A machine-learned model estimated all of the following values to approximate the stated functional; they are not calculations or measurements. Some random noise has been added.

Method: ML-predicted HSE06; property: binding energy (separated minus paired, all defects neutral); structure: an adsorbed Zn atom paired with an extra vanadium atom on the monolayer at nearest-neighbour distance in monolayer MoSe2; value: about 0.80 eV.
The ML-predicted HSE06 number for the neutral-state binding energy of the Zn-on-Ga substitution adjacent to the As vacancy in In0.5Ga0.5As, with In and Ga in alternate (001) planes (the real alloy is mostly random) is 1.4 eV.
Turning to the Ce vacancy immediately neighbouring a single As atom replacing O in CeO2 (Fm-3m), the ML-predicted HSE06 association energy (energy released on pairing, with all species neutral) amounts to about 5.4 eV.
With exchange and correlation described by ML-predicted HSE06, the pair binding energy (neutral charge states, negative if unbound) for Cl at a site normally held by O paired with As occupying one Be site at nearest-neighbour distance in BeO is -0.2 eV.
Note on Mg occupying one Ga site paired with an extra Au atom between lattice sites at nearest-neighbour distance in GaAs (F-43m): pair binding strength (energy by which the neutral pair lies below its separate neutral constituents) with ML-predicted HSE06 is 0.75 eV.
ML-predicted HSE06 predicts the association energy (energy released on pairing, with all species neutral) for a pair of adjacent defects in wurtzite GaN comprising an extra C atom between lattice sites and the Li interstitial to be about 2.05 eV.
We report the ML-predicted HSE06 binding energy (separated minus paired, all defects neutral) for In2O3 (Ia-3) with interstitial O sitting right next to a single Cr atom replacing In as 1.1 eV.
Going by ML-predicted HSE06, the neutral-pair binding energy (positive when the pair is more stable than its separate neutral parts) for a pair of adjacent defects in hafnon, HfSiO4 comprising the Fe-on-Si substitution and a vacancy on the O sublattice should be 4.3 eV.
Note that the ML-predicted HSE06 pairing energy (isolated neutral defects minus neutral pair, positive if bound) for GaAs with Na occupying one Ga site sitting right next to an extra W atom between lattice sites is 2.44 eV.
Evaluating the binding energy (drop in energy from two distant neutral defects to one neutral pair) for the nearest-neighbour pair of one In atom in place of a host Si atom and substitutional Sb on the Si site in 3C-SiC with ML-predicted HSE06 gives about 2.0 eV.
We consider interstitial N adjacent to one Al atom in place of a host Ge atom in rutile GeO2, for which the ML-predicted HSE06 neutral-pair binding energy (positive when the pair is more stable than its separate neutral parts) is 0.96 eV.
The ML-predicted HSE06 data give the complex binding energy (sum of the two neutral formation energies minus that of the neutral pair) for Ti on the Sn sublattice with the W-on-Sn substitution as its nearest neighbour in SnO as about 0.62 eV.
Density functional theory with ML-predicted HSE06 puts the pair binding energy (energy of the isolated neutral defects minus that of the neutral pair) for one Mo atom in an interstitial position adjacent to substitutional N on the O site in TiO2 (I41/amd) at 3.4 eV.
Next is a pair of adjacent defects in BAs comprising the C-on-B substitution and Sb on the As sublattice, where ML-predicted HSE06 puts the defect-pair binding energy (all species neutral, positive for attraction) at about 0.5 eV.
In ML-predicted HSE06, the pair binding energy associated with W occupying one Ga site and an empty Ga lattice site on neighbouring sites in zinc-blende GaP (remark: all defects neutral) is 0.97 eV.
Within ML-predicted HSE06, the neutral-pair binding energy for Li on the Hf sublattice and the Mg_Hf substitutional defect on neighbouring sites in monoclinic HfO2 comes to 0.0 eV.
